Surrogate-model predictions

Pm-3m NiAl(111) on Cmcm ZrSi(001)
functional: ML-predicted r²SCAN+rVV10
work of separation: 3.7 J/m²

cubic CdS (110) on ThS₂ (100)
functional: ML-predicted r²SCAN+rVV10
work of separation: 0.4 J/m²

BaCu₂O₂ (100) on Er₂O₂Se (0001)
functional: ML-predicted r²SCAN+rVV10
work of separation: 0.9 J/m²

Mg₂NF (101) on AlNbO₄ (001)
functional: ML-predicted r²SCAN+rVV10
work of separation: 1.1 J/m²

HfC (100) on ScAl₃ (110)
functional: ML-predicted r²SCAN+rVV10
work of separation: 1.9 J/m²

body-centered cubic W (110) on LuMg (110)
functional: ML-predicted r²SCAN+rVV10
work of separation: 3.6 J/m²

Hf₅Te₄ (110) on NiS (112̄0)
functional: ML-predicted r²SCAN+rVV10
work of separation: 1.5 J/m²

Ho (101̄0) on Ti₄O₅ (100)
functional: ML-predicted r²SCAN+rVV10
work of separation: 2.9 J/m²

P-4m2 InGaAs2(100) [zincblende (110)] on Fm-3m KBr(110)
functional: ML-predicted r²SCAN+rVV10
work of separation: 0.3 J/m²

P-6m2 NbN(10-12) on Aem2 Ta3S2(010)
functional: ML-predicted r²SCAN+rVV10
work of separation: 2 J/m²

V (100) on Ti₂O (101̄0)
functional: ML-predicted r²SCAN+rVV10
work of separation: 4.5 J/m²

SrTiO₃ (100) on KI (100)
functional: ML-predicted r²SCAN+rVV10
work of separation: 0.4 J/m²